At the ML-r2SCAN meta-GGA level, Rh6Pt3Sn intermetallic in Cmcm shows a B_0 of 248 GPa.
At the ML-r2SCAN meta-GGA level, Ca6Mg5Sc5Au6 in Fdd2 shows a B_0 of 50.0 GPa.